Estimates for ideal, clean interfaces

Task: estimate the estimated r2SCAN+rVV10 result for P63/mmc Er(10-10) grown on I-42d CaGeN2(001) (remark: this method failed a lab check: work of separation).
Answer: work of separation per unit area 3.2 J m-2